Ca2SnTeO6F4 (F222, orthorhombic); ML-G0W0 with spin-orbit coupling; predicted Eg: 6.07 eV
Ge2PuO6 (P42/mnm, tetragonal); ML-GW (G0W0 from r2SCAN); predicted Eg: 2.52 eV
SnAtF (P4/nmm); ML-HSE06; predicted Eg: 1.85 eV
sodium mercury rhodium oxide (Na3HgRh4O12) (R3, rhombohedral); ML-HSE06; predicted Eg: 0.30 eV
PbGeO4 (Cmmm, orthorhombic); ML-DD-r2SCANH with spin-orbit coupling; predicted Eg: 1.82 eV
FrPb2Nb3O10 (P4/mmm); an ML model of an optimally tuned hybrid with spin-orbit coupling; predicted Eg: 2.93 eV
bismuth tin fluoride (BiSnF5) (Pmn21, orthorhombic); ML-HSE06; predicted Eg: 4.67 eV
sodium borohydride (Pnma, orthorhombic); ML-HSE06; predicted Eg: 7.97 eV
PuTi2O6 (P212121); ML-HSE06; predicted Eg: 3.15 eV
AuAl2SnGeAs5 (Cm, monoclinic); ML-HSE06; predicted Eg: 0.13 eV
AcPO3 (Pnma, orthorhombic); ML-DD-RSH-CAM with spin-orbit coupling; predicted Eg: 6.06 eV
cadmium aluminum oxide (Cd2Al2O5) (R3m, rhombohedral); ML-HSE06; predicted Eg: 2.26 eV
rubidium potassium silver phosphide (RbKAgP) (P21/m, monoclinic); ML-G0W0 with spin-orbit coupling; predicted Eg: 2.02 eV
Li2MnV5O11F6 (Pnma, orthorhombic); ML-HSE06; predicted Eg: 2.17 eV
Ta7B8S8 (R3, rhombohedral); ML-HSE06; predicted Eg: 0.00 eV
CdGa2O4 (I-4); ML-HSE06; predicted Eg: 3.45 eV
Sr2ScNbO6 (Fm-3m); ML-GW (G0W0 from r2SCAN); predicted Eg: 4.83 eV
Rb3Na2AgPt2Br4Cl12 (P2/m, monoclinic); ML-HSE06; predicted Eg: 1.34 eV
thallium iodide (TlI2) (P21/c, monoclinic); ML-HSE06; predicted Eg: 1.95 eV
SiTiNb4O8N4 (C2/m); ML-HSE06; predicted Eg: 2.51 eV
BaLaNbVO6 (P-1, triclinic); ML-HSE06; predicted Eg: 1.52 eV
cerium gadolinium silver oxide (CeGd4Ag2O8) (P1, triclinic); ML-DD-r2SCANH with spin-orbit coupling; predicted Eg: 1.31 eV
thallium actinium iodide (TlAcI) (R-3m, rhombohedral); ML-HSE06; predicted Eg: 0.26 eV
Tl3SbS3 (Pbcn, orthorhombic); ML-HSE06; predicted Eg: 1.63 eV